Neural-network predictions

When ZnSe(110) (F-43m)/SrSe(100) (Fm-3m), fit 2 is calculated with ML-r2SCAN+rVV10 with HSE06 band edges, the valence band offset ΔEv (positive if lower in SrSe) is -0.18 eV.